Surrogate-model predictions

surrogate r2SCAN+rVV10 predicts that trigonal Sc2C(0001) deposited on rhombohedral MnTiO3(01-12) (remark: this method failed a lab check: work of separation) has an ideal work of separation of 2.9 J/m^2.
surrogate r2SCAN+rVV10 gives P-62m TaN(11-20) on Pm-3m Ti3InN(100) an ideal work of separation of 4.62 J/m^2.
surrogate r2SCAN+rVV10 predicts that cubic V3Sn(100) deposited on pyrochlore Bi2Ir2O7(100) has an ideal work of separation of 4.67 J/m^2.
surrogate r2SCAN+rVV10 predicts that TiSi2(111) [Fddd] deposited on tetragonal FePt(101) has an ideal work of separation of 3.17 J/m^2.
surrogate r2SCAN+rVV10 gives B2 ErMg(111) deposited on trigonal ZrS2(0001) (remark: this method failed a lab check: work of separation) an ideal work of separation of 2.22 J/m^2.
surrogate r2SCAN+rVV10 predicts that orthorhombic BaPd(010) deposited on bcc Ta(100) has an ideal work of separation of 2.01 J/m^2.
surrogate r2SCAN+rVV10 gives tetragonal ZrAl3(001) deposited on orthorhombic CaCl2(100) (remark: this method failed a lab check: work of separation) an ideal work of separation of 0.47 J/m^2.
surrogate r2SCAN+rVV10 predicts that orthorhombic BaCu2Se2(001) deposited on rhombohedral RbTmO2(10-14) has an ideal work of separation of 0.93 J/m^2.
surrogate r2SCAN+rVV10 gives tetragonal Cr5B3(112) deposited on hexagonal VB2(10-11) an ideal work of separation of 4.62 J/m^2.
surrogate r2SCAN+rVV10 predicts that orthorhombic SrSn(010) deposited on orthorhombic HfSi(001) has an ideal work of separation of 1.09 J/m^2.
surrogate r2SCAN+rVV10 predicts that hexagonal Pd2Si(11-21) deposited on orthorhombic ZrSi(001) has an ideal work of separation of 3.21 J/m^2.
surrogate r2SCAN+rVV10 predicts that hexagonal TiB2(10-11) deposited on cubic TiN(100) has an ideal work of separation of 2 J/m^2.